Neither calculated nor measured, every value below is a machine-learned model's estimate of what the named method would find. Some random noise has been added.

Going by estimated r2SCAN, the minimum segregation energy (interface minus semiconductor interior, at the most favourable site) for one Zr atom in an interstitial position at an interface site in the TaN/Si(111) stack (remark: an idealized interface) should be -2.23 eV.
Based on estimated r2SCAN, the segregation energy (final minus initial energy as the dopant leaves the semiconductor interior for the best interface site) for a single Ge atom replacing Si at the interface that Si(001) forms with Ba (bcc) (remark: an idealized interface) is estimated at -0.28 eV.
Q: What is the estimated r2SCAN segregation energy for Sb at a site normally held by Si at the Si(001) face beneath a layer of Cr (bcc) (remark: an idealized interface)? A: -0.4 eV.
At the estimated r2SCAN level, the segregation energy (energy change on moving the dopant from inside the semiconductor to its most stable interface site) for the RhBi/Si(001) interface with a single P atom replacing Si (remark: an idealized interface) is -1.2 eV.
Next is an interface between ZrNi2Ga (relaxed from COD 1522464) and SiGe(001) containing one Nb atom in an interstitial position (remark: an idealized interface), where estimated r2SCAN puts the energy of segregation (dopant at the optimal interface site minus dopant in the semiconductor) at -2.30 eV.
The value we adopt for the estimated r2SCAN interfacial segregation energy of interstitial H sitting between the WSi2 (MoSi2 type) film and the Ge(110) surface (remark: an idealized interface) is about -1.32 eV.
The entry for P on a host lattice site at the plane of contact between amorphous Zr0.7La0.3O1.85 and Si(001) (remark: an idealized interface; a learned potential made the glass) records the estimated r2SCAN segregation energy as -0.3 eV.
Here the best-site segregation energy (interface minus semiconductor interior) for a single Ru interstitial at the Ge(001) face beneath a layer of FeGe (FeSi type) (remark: an idealized interface) is given by estimated r2SCAN as -3.2 eV.
Using estimated r2SCAN, we find that the segregation energy per dopant atom for the Ca/Si(001) heterointerface hosting Sb occupying one Si site (remark: an idealized interface) is about -3.1 eV.
Estimated r2SCAN | In on the Si sublattice at the Si(001) face beneath a layer of amorphous SiO1.22N0.52 (remark: an idealized interface; a learned potential made the glass) | solute segregation energy (energy with the dopant at its preferred interface site less that with it in the semiconductor) | -0.3 eV
For reference, the estimated r2SCAN segregation energy (minimum dopant energy over interface sites minus its energy within the semiconductor) for the Cr_i defect at the buried interface of CoSi2 (fluorite type)-covered Si(110) (remark: an idealized interface) is about -3.2 eV.
The dopant segregation energy (best interface site relative to the semiconductor interior, negative if the interface is preferred) that estimated r2SCAN assigns to RhGe on Ge(001) with an extra W atom between lattice sites at the interface (remark: an idealized interface) is about -2.9 eV.
Here the bulk-to-interface transfer energy (dopant energy at the best interface site minus that in the semiconductor) for one Be atom in place of a host Si atom at the interface between amorphous Ca0.8Ge0.2O1.2 and SiGe(001) (remark: an idealized interface; a learned potential made the glass) is given by estimated r2SCAN as -0.6 eV.
Turning to substitutional In at the interface of CuAl on SiGe(110) (remark: an idealized interface), the estimated r2SCAN segregation energy (dopant energy at the best interface site minus that inside the semiconductor) amounts to -1.15 eV.
Estimated dopant segregation energy for an extra W atom between lattice sites at the interface between PtSn4 (relaxed from COD 1522862) and Si(110) (remark: an idealized interface) (estimated r2SCAN): about -1.8 eV.
The segregation energy (energy change on moving the dopant from inside the semiconductor to its most stable interface site) obtained with estimated r2SCAN for a single Mg atom replacing Si at the boundary between Si(110) and a film of ZrB12 (remark: an idealized interface) is -1.86 eV.
Note that the estimated r2SCAN minimum segregation energy (interface minus semiconductor interior, at the most favourable site) for Zn at a site normally held by Si sitting between the TaV2 film and the Si(110) surface (remark: an idealized interface) is -1.6 eV.
This section concerns Te at a site normally held by Ge at the interface between Cr and Ge(001) (remark: an idealized interface), whose segregation energy (final minus initial energy as the dopant leaves the semiconductor interior for the best interface site) in estimated r2SCAN is -2.6 eV.
